These calculated values have been blurred a little, so none is exact

A single Sn atom replacing Si in the first coordination shell of S at a site normally held by Si in diamond cubic Si (space group Fd-3m) was studied in approximate HSE06, where its transition level above valence band (+2/+1) equals 0.58 eV. Within approximate HSE06, C substituting for Ga next to Cd on the Ga site in wurtzite GaN (space group P63mc) is found to have a E(+1/0) − E_VBM of 1.02 eV.